Q: What does ML-DFT (r2SCAN) give for a v_O^0 center in Li4CrO5 (Cmcm)?
A: The change of the net moment by a vacancy is 1.733 μB.

Q: What does ML-DFT (r2SCAN) give for a neutral O vacancy in Sm2HgTe3O13 (P1) (remark: 4f moments left out)?
A: The change of the net moment by a vacancy is 0.000 μB.

Q: What does ML-hybrid DFT (HSE06) give for a v_S^0 center in CuMgBiS3 (C2221)?
A: The change of the net moment by a vacancy is 0.002 μB.

Task: estimate the ML-r²SCAN+rVV10 result for a neutral S vacancy in IrAsS (P213).
Answer: change of the net moment by a vacancy 0.005 μB

Task: estimate the ML-r²SCAN+rVV10 result for a v_Se^0 center in Ba4As2Se (Pnma).
Answer: change of the net moment by a vacancy 0.005 μB

Q: What does ML-DFT (LDA) give for a v_O^0 center in TlScHf2O2 (P63/mmc)?
A: The change of the net moment by a vacancy is 0.000 μB.

Q: What does ML-r²SCAN+rVV10 give for a v_Bi^0 center in ScBi4Te7 (P-3m1)?
A: The change of the net moment by a vacancy is -0.021 μB.

Task: estimate the ML-DFT (r2SCAN) result for a neutral S vacancy in Ag2TeS3 (P21/c).
Answer: change of the net moment by a vacancy -0.001 μB